Learned estimates of DFT results for known or invented materials (not first-principles results):

Q: What does ML-r²SCAN give for MgCu2F8 [P21/c]?
A: The band gap pressure coefficient is -25 meV/GPa.

Q: What does ML-r2SCAN+rVV10 give for Zn2HgTe2Se [Cmc21]?
A: The band gap pressure coefficient is 63 meV/GPa.

Task: estimate the ML-r²SCAN result for Ti2Ba3S7 [I4/mmm].
Answer: band gap pressure coefficient -19 meV/GPa

Q: What does ML-r2SCAN+rVV10 give for AuScRaTeSe2 [C2/m]?
A: The band gap pressure coefficient is -22 meV/GPa.

Task: estimate the ML-r2SCAN+rVV10 result for ordered In0.2Al0.8As [R3m].
Answer: band gap pressure coefficient 24 meV/GPa

Q: What does ML-r2SCAN+rVV10 give for C9H11IN4 [P-1]?
A: The band gap pressure coefficient is -101 meV/GPa.

Q: What does ML-r2SCAN+rVV10 give for CdBa2Se3 [Pnma]?
A: The band gap pressure coefficient is -5 meV/GPa.

Task: estimate the ML-r²SCAN result for BiBa3Ge2O9 [C2/c].
Answer: band gap pressure coefficient 6 meV/GPa

Task: estimate the ML-r2SCAN+rVV10 result for Mo3Na2CsTe6 [Cmce].
Answer: band gap pressure coefficient -10 meV/GPa

Task: estimate the ML-r2SCAN+rVV10 result for SrLi2O2 [P-1].
Answer: band gap pressure coefficient 66 meV/GPa

Task: estimate the ML-r²SCAN result for Rh3CuSr2O8 [Cm].
Answer: band gap pressure coefficient 7 meV/GPa

Q: What does ML-r2SCAN+rVV10 give for AgYZnTe2Se [Cmcm]?
A: The band gap pressure coefficient is -49 meV/GPa.

Q: What does ML-r²SCAN give for BeAl3Se4 [I-42m]?
A: The band gap pressure coefficient is -52 meV/GPa.

Task: estimate the ML-r2SCAN+U result for MnLaF6 [P21/c].
Answer: band gap pressure coefficient -18 meV/GPa

Q: What does ML-r²SCAN give for VAl2Se4 [C2/m]?
A: The band gap pressure coefficient is -13 meV/GPa.

Task: estimate the ML-r²SCAN result for lanthanum scandium oxide (LaScO3) [Pnma].
Answer: band gap pressure coefficient 10 meV/GPa

Q: What does ML-r²SCAN give for Sr2OS [P4/nmm]?
A: The band gap pressure coefficient is -34 meV/GPa.

Task: estimate the ML-r²SCAN result for HgNaAgSiS4 [I-4].
Answer: band gap pressure coefficient 44 meV/GPa

Task: estimate the ML-r²SCAN result for LiBZnF6 [P-31c].
Answer: band gap pressure coefficient 39 meV/GPa

Q: What does ML-r²SCAN give for HfSn3O8 [Immm]?
A: The band gap pressure coefficient is 49 meV/GPa.

Task: estimate the ML-r²SCAN result for TaCu3Se2S2 [Cmm2].
Answer: band gap pressure coefficient -18 meV/GPa

Task: estimate the ML-r²SCAN result for KVAg2GeAu8S10 [P1].
Answer: band gap pressure coefficient -77 meV/GPa

Task: estimate the ML-r2SCAN+rVV10 result for Ca5As2OSe [Cmc21].
Answer: band gap pressure coefficient -10 meV/GPa

Task: estimate the ML-r²SCAN result for SrSi4Ru3CO14 [R-3m].
Answer: band gap pressure coefficient 2 meV/GPa

Task: estimate the ML-r2SCAN+rVV10 result for LiBiO2 [P21/c].
Answer: band gap pressure coefficient -55 meV/GPa

Task: estimate the ML-r2SCAN+rVV10 result for C16H30N4O2Te2 [P-1].
Answer: band gap pressure coefficient -79 meV/GPa

Q: What does ML-r2SCAN+rVV10 give for Sn2AgLaSr11Se13S2 [Cmcm]?
A: The band gap pressure coefficient is -69 meV/GPa.

Task: estimate the ML-r²SCAN result for C12H12F12 [Pm].
Answer: band gap pressure coefficient 6 meV/GPa

Task: estimate the ML-r2SCAN+rVV10 result for C14H9LuN2O10 [P21].
Answer: band gap pressure coefficient -48 meV/GPa

Q: What does ML-r²SCAN give for Ca3Al(BO3)3 [R-3]?
A: The band gap pressure coefficient is 58 meV/GPa.

Task: estimate the ML-r2SCAN+U result for FeCo3Mg6O12 [C2].
Answer: band gap pressure coefficient -3 meV/GPa